Estimates, from a fitted model

# ML-estimated bandgap [eV]
Zn2W3O8: 1.81
Li2Ge0.6C0.4O3: 6.19
ordered Cs<sub>0.5</sub>K<sub>0.5</sub>PSe<sub>4</sub>: 2.29
HfSe1.74Te0.26: 0.73
CaY<sub>4</sub>Ge<sub>4</sub>O<sub>15</sub>: 5.46
Cs2Sn0.99In0.01I5.97 (Fm-3m): 1.29
Er0.63La0.37VS4 (I41/amd): 1.55
LiS2Yb: 2.70
Zn<sub>3</sub>S<sub>2</sub>Cl<sub>2</sub>: 3.39
KPr9(Cd2Se9)2: 1.90
Ge<sub>0.6</sub>Pt<sub>0.4</sub>C: 1.31
Nb<sub>2</sub>SiO<sub>4</sub>: 0.93
AlZn<sub>2</sub>AgTe<sub>4</sub>: 1.99
Cs<sub>2</sub>Sn<sub>0.95</sub>In<sub>0.04</sub>I<sub>5.96</sub>: 1.25
Tl1.7K0.3SiS3: 2.50
Cs<sub>6</sub>Li<sub>6</sub>AlSb<sub>3</sub>P<sub>2</sub>: 1.18
europium(II) bromide (EuBr<sub>2</sub>): 3.53
NbCdO<sub>3</sub>: 1.66
Zn0.24Mn0.76Ga2Se4: 2.49
LuSbNb<sub>2</sub>O<sub>9</sub>: 3.61
CuGa<sub>0.16</sub>In<sub>0.84</sub>Te<sub>2</sub>: 1.04
Sr<sub>9</sub>Sb<sub>2</sub>As<sub>6</sub>S<sub>2</sub>O<sub>25</sub>: 3.36
CuEr2O4: 1.67
RbGdTe<sub>2</sub>: 2.32